Estimates, from a fitted model

For each compound: ML-estimated Debye temperature [K]; ML-estimated melting temperature [K]; ML-estimated hardness [GPa]
Ag₂O₁₀PbSm₂Zn₃: 343 1503 6.5
Ru₀.₈₅V₂O₀.₂₄Se₃.₇₆: 247 1285 3.87
Na2SnHg: 173 748 0.95
Dy2Zr: 200 1562 0.89
InGa: 159 345 0.56
Rb₅CdBr₆Cl: 138 844 0.310
InSn2Sb3Se8: 188 890 1.05
TiCdNi₂Sb₂: 299 1230 4.72
CeYIr₂Zn: 192 1497 5.1
SrZn₂InAs₃: 255 1294 3.30
RuCu₃: 341 1332 2.76
PRu₂Zr: 391 2196 9.9
Li₂Pd₃Si: 270 1255 4.90
Ca₂CuTe₀.₉W₀.₁O₆: 469 1741 7.9
CrNiC2: 636 1602 12.5
AsGeRu: 376 1405 8.8